Approximate values from a learned model for materials that may not exist:

crystal  symmetry  case  method  remark  result
amorphous Sb45Ge8Si7Se40  -  -  ML-r²SCAN+rVV10  a learned potential made the glass  formation energy per atom -0.10 eV/atom
Ba3Mg2ZnPb4F20  P-1  -  ML-r²SCAN+U  -  compression modulus 58 GPa
InV(BF4)F2  P4mm  -  ML-r²SCAN+U  -  conduction-band effective mass 0.94 m_0
NiP2S6  C2  (001) surface, from the bulk band edges  ML-DFT-HSE06  -  ionization energy 6.50 eV
monoclinic Nb2Se(100)/fcc Cu(110) stack, lattice match 2  -  -  ML-r²SCAN+rVV10  this method failed a lab check  separation work 2.05 J m⁻²
glassy Ti0.65Y0.35OxNy (N/(N+O) = 0.29)  -  -  ML-DFT-r2SCAN  a learned potential made the glass  estimated band gap including tail states 2.40 eV
C12H20Cl2N2ONi  P-1  -  ML-r²SCAN+rVV10  -  conduction-band effective mass 19.1 m_0
CdInPS  R3m  As at the S position (As_S)  ML-DFT-HSE06  further charges may be stable  (0/1−) CTL above the VBM 0.31 eV
glassy Ta0.4Si0.35Y0.25OxNy (N/(N+O) = 0.3)  -  -  ML-DFT-r2SCAN  a learned potential made the glass  estimated band gap including tail states 2.83 eV
Nb2Hf  I4/mcm  -  ML-r²SCAN, from the Fermi surface  -  average Drude plasma frequency 4.47 eV
Li4CaAl2N4  P21/c  -  ML-DFT-r2SCAN  -  estimated bandgap 3.55 eV
In0.25Al0.75P/In0.125Al0.75Ga0.125As on In0.0625Ga0.9375As(001)  -  -  ML-HSE06 with spin–orbit coupling  this method failed a lab check  conduction-band offset (second layer minus the first layer) 0.34 eV
glassy Al0.65Hf0.23Zr0.12O1.675  -  -  ML-r²SCAN+rVV10  a learned potential made the glass  ρ 5.29 g/cm³
BaCuAl3Si3O12  P-3  -  ML-DFT-r2SCAN  -  conduction-band effective mass 0.53 m_0
(10-10) Na7Sr6Al2Cd4P11 surface  P63mc  -  ML-DFT-r2SCAN  -  surface energy γ 0.65 J m⁻²
K0.5Na0.5NbO3/K0.5Ag0.5Ta0.25Sb0.75O3 on LaAlO3(001)  -  -  an ML model of a dielectric-dependent hybrid with spin–orbit coupling  this method failed a lab check  valence-band offset (first layer minus the second layer) -0.24 eV
BaO  Fm-3m  Cl at the O position (Cl_O), at the allowed chemical potentials that minimize its formation energy  ML-r²SCAN with HSE06 band edges  further charges may be stable  formation energy ΔEf with the Fermi level at the center of the bandgap -0.33 eV
glassy Al0.58Y0.26Si0.16O1.58  -  -  ML-DFT-r2SCAN  a learned potential made the glass  estimated band gap including tail states 4.38 eV
tetragonal Nb21S8(110) deposited on hexagonal Si3N4(10-10)  -  -  ML-r²SCAN+rVV10 with HSE06 band edges  this method failed a lab check  n-type barrier height 3.28 eV
AgCr2PaO8  I-4m2  at 300 kelvin  ML-DFT-r2SCAN  -  lattice thermal conductivity κl in the absence of isotopic disorder 2.43 W/mK
amorphous Si19Sb16In14Se51  -  -  ML-r²SCAN+D3  a learned potential made the glass  estimated band gap excluding tail states 1.54 eV
cubic BN(110) with a half-Heusler YPtSb(110) overlayer  -  -  ML-r²SCAN+rVV10 with HSE06 band edges  -  valence-band offset (film minus the substrate) 3.34 eV
CaCuPd2V4  Amm2  -  ML-DFT-r2SCAN  -  estimated bandgap 0.00 eV
glassy B0.39Al0.36Te0.25O1.625  -  -  ML-r²SCAN with HSE06's shift  a learned potential made the glass; this method failed a lab check  estimated optical band gap Eg from the Tauc plot 4.29 eV